# Estimates from a network trained on simulations for real and hypothetical materials (not calculations)

ML-DD-r2SCANH with spin-orbit coupling predicts that SrYLiS3 in Cmcm has an estimated VBM–CBM gap of 3.70 eV.
ML-HSE06 predicts that rhombohedral Sr2Sc2Si in R-3m has an estimated VBM–CBM gap of 0.00 eV.
ML-HSEsol gives triclinic PbHg23Ca6Se30 in P1 an estimated VBM–CBM gap of 0.86 eV.
ML-HSE06 gives monoclinic Na2ThWN4 in P2/m an estimated VBM–CBM gap of 1.92 eV.
ML-PBE0 gives tetragonal Ti8SbSi7O32 in I-4 an estimated VBM–CBM gap of 1.97 eV.
ML-HSE06 gives monoclinic TiTe6P7Pt7 in P21/c an estimated VBM–CBM gap of 0.23 eV.
ML-HSE06 predicts that tetragonal CuPS4 in I-4 has an estimated VBM–CBM gap of 1.26 eV.
ML-G0W0 with spin-orbit coupling gives CdPoO3 in R-3 an estimated VBM–CBM gap of 3.47 eV.
ML-PBE0 gives orthorhombic Sc3GaRh2O9 in Pna21 an estimated VBM–CBM gap of 4.26 eV.
ML-HSE06 predicts that AlInSiF6 in P312 has an estimated VBM–CBM gap of 4.80 eV.
ML-HSE06 predicts that rhombohedral SnSb2Te2 in R-3m has an estimated VBM–CBM gap of 0.00 eV.
ML-GW (G0W0@HSE06) predicts that monoclinic Cu2SnSeS2 in Cc has an estimated VBM–CBM gap of 0.42 eV.